# Neural-network predictions for possibly hypothetical materials (not simulated directly)

crystal	symmetry	case	theory	50% thermal conductivity accumulation frequency [1/cm]
Mn₂SiTe₄	Pnma, orthorhombic	T = 300 K	ML-r²SCAN	31.8